These calculated values have been blurred a little, so none is exact.

For H as an interstitial at the interface of Si0.5Ge0.5 on Si(001) (0.84×10¹⁴ per cm²) (remark: the alloy is an ordered stand-in), approximate r2SCAN gives the interface segregation energy with respect to a bulk-like site in Si0.5Ge0.5 as -0.1 eV.
The value we adopt for the approximate r2SCAN+rVV10 with HSE06 band edges hole barrier from LaOCl into PdS of LaOCl(001) (P4/nmm) deposited on PdS(001) (P42/m) is about -2.4 eV.
We report the approximate r2SCAN (Ansatz, unrelaxed) ΔΦ_Bn for the S-doped a-Ti0.50(Si,Ge)0.50/Si0.5Ge0.5 interface (sample 2, dopant on Si site 1 in layer 1, coordination 3 Ti + 2 Ge + 1 Si) as -0.10 eV.
For vacancy-assisted diffusion of substitutional W on Mo sites in bcc molybdenum, we find the approximate r2SCAN diffusion activation energy to be 4.53 eV.
Q: What is the approximate r2SCAN+rVV10 with HSE06 band edges hole barrier from phosphorene into HfNBr for HfNBr on phosphorene (remark: this method failed a lab check: barrier for holes)? A: about 1.7 eV.
If you need the binding energy E_b for neutral defects (positive if bound) for the Ge_{Si}-P_{Si} associate in elemental silicon-I, approximate HSE06 gives -0.1 eV.
For a system consisting of substitutional Ga on Ge site 4 of plane 4, with 2 Ge and 2 Si nearest neighbors, in sample 1 of an amorphous Ti0.50(Si,Ge)0.50 contact to Si0.5Ge0.5, the approximate r2SCAN (VASP, unrelaxed, k points: 2) ΔΦ_Bn is 0.87 eV.
Result for the PrPt2(100) (Fd-3m)/Cu(100) (Fm-3m) interface, approximate r2SCAN+rVV10 level, work of separation: 3.1 J/m².
This section concerns the 2D heterostructure PbI2/TiNBr (remark: this method failed a lab check: barrier for holes), whose hole barrier from TiNBr into PbI2 in approximate r2SCAN+rVV10 with HSE06 band edges is -0.29 eV.
The approximate HSE06 functional places the interstitial energy in the Si0.5Ge0.5 interior with respect to the main interface site for an interstitial O atom at the Si0.5Ge0.5-on-Si(110) interface (1.19×10¹⁴/cm²) (remark: the alloy is an ordered stand-in) at 0.0 eV.
System: the Ga_{Zr}-Sr_{Zr} associate in m-zirconium oxide (remark: the host may rearrange around Ga_Zr–Sr_Zr(-1)); functional: approximate HSE06; trap depth E_c − E_t (-/3-): about 2.68 eV.
The approximate r2SCAN with HSE06 band edges result for the hole barrier height of a film of Sc3RuC4 on InAlAs2(001) (remark: this method failed its lab check) is about 0.99 eV.
The approximate r2SCAN+rVV10 value of the work of separation for the MoO2(101) (P42/mnm)/AlGaN2(100) (Pmc21) [wurtzite (11-20)] interface (remark: this method failed a lab check: work of separation) is about 3.06 J/m².
For the In_{Sn}-H_{i} associate in rutile stannic oxide (P42/mnm, No. 136), approximate HSE06 gives the binding energy E_b for neutral defects (positive if bound) as 3.18 eV.
If you need the migration energy (E_m) parallel to [0 1 0] for Hf migration by the interstitial mechanism in Al2O3 (C2/m, θ-phase, charge +2) (remark: r2SCAN's barrier changed by +0.30 eV from the smaller supercell to the larger, so it may not be converged in the cell's size), approximate r2SCAN gives about 2.83 eV.
